ML-r2SCAN with hybrid band edges gives amorphous Al0.7Ca0.3O1.35 on Ge (remark: a learned potential made the glass; this method failed a lab check) a CBO (insulator relative to the semiconductor) of 2.84 eV.
ML-r2SCAN with hybrid band edges gives amorphous Nd0.8Er0.2O2.06N0.23 on GaN (remark: a learned potential made the glass; this method failed a lab check; 4f levels left out) a CBO (insulator relative to the semiconductor) of 1.42 eV.
ML-r2SCAN with hybrid band edges predicts that a Ga<sub>2</sub>Ti<sub>2</sub>O<sub>7</sub> gate dielectric on gallium antimonide (remark: a learned potential made the glass; this method failed a lab check) has a CBO (insulator relative to the semiconductor) of 1.07 eV.
ML-r2SCAN with hybrid band edges predicts that an Y<sub>0.9</sub>Mn<sub>0.1</sub>O<sub>1.55</sub> gate dielectric on 4H-SiC (remark: a learned potential made the glass; this method failed a lab check) has a CBO (insulator relative to the semiconductor) of -0.11 eV.
ML-r2SCAN with hybrid band edges predicts that a Sc<sub>0.7</sub>Tb<sub>0.3</sub>O<sub>1.5</sub> gate dielectric on monolayer molybdenum ditelluride (remark: a learned potential made the glass; this method failed a lab check; 4f levels left out) has a CBO (insulator relative to the semiconductor) of 2.59 eV.
ML-r2SCAN with hybrid band edges gives a P<sub>0.8</sub>La<sub>0.2</sub>O<sub>2.3</sub> gate dielectric on indium arsenide (remark: a learned potential made the glass; this method failed a lab check) a CBO (insulator relative to the semiconductor) of 5.11 eV.
ML-r2SCAN with hybrid band edges predicts that a Zr<sub>x</sub>Ge<sub>1−x</sub>O<sub>2</sub> (x = 0.6) gate dielectric on gallium nitride (remark: a learned potential made the glass; this method failed a lab check) has a CBO (insulator relative to the semiconductor) of 1.58 eV.
ML-r2SCAN with hybrid band edges predicts that a Mg<sub>0.7</sub>Hf<sub>0.3</sub>O<sub>1.3</sub> gate dielectric on AlGaAs<sub>2</sub> (remark: a learned potential made the glass; this method failed a lab check) has a CBO (insulator relative to the semiconductor) of 1.15 eV.